These calculated values have been blurred a little, so none is exact

Formula, Case, Functional, Remark, Result
4H-SiC, complex of a gallium atom occupying a silicon site and germanium substituting for silicon, approximate HSE06, -, binding energy at E_F = the valence band's top -0.18 eV
α-quartz SiO2, K interstitial beside C substituting for Si, approximate HSE06, -, binding energy (positive if they attract) (C_Si(0) + K_i(+1) → C_Si–K_i(+1)) 0.39 eV
α-Al2O3, La occupying one Al site as a nearest neighbour of Mg on the Al sublattice, approximate HSE06, -, "binding energy, neutral complex from neutral partners 0.92 eV"
monoclinic HfO2, nearest-neighbor pair of Y in place of one Hf atom and substitutional C on the O sublattice, approximate HSE06, C_O–Y_Hf(+5) has rearranged away from the named sites; C_O–Y_Hf(+5) may not be converged; the host may rearrange around C_O(+6); C_O(+6) may not be converged; the host may rearrange around Y_Hf(+1), binding energy (Fermi level at the host's own trapped hole's level) 1.13 eV